Q: What does ML-r²SCAN+rVV10 give for Fm-3m VN(100) on P63/mmc Ta2GaC(0001) (remark: this method failed a lab check)?
A: The work of separation is 3.64 J/m².

Q: What does ML-r²SCAN+rVV10 give for hexagonal ZnS(0001)A [4H polytype] on top of tetragonal Zr$_2$Ni(101) (remark: this method failed a lab check)?
A: The work of separation is 2.82 J/m².

Task: estimate the ML-r²SCAN+rVV10 result for cubic CdSe(100) on top of orthorhombic Ta$_3$S$_2$(010) (remark: this method failed a lab check).
Answer: work of separation 0.36 J/m²

Q: What does ML-r²SCAN+rVV10 give for P63/mmc Dy(0001) on I4/mcm Mo2B(001) (remark: this method failed a lab check)?
A: The work of separation is 3.79 J/m².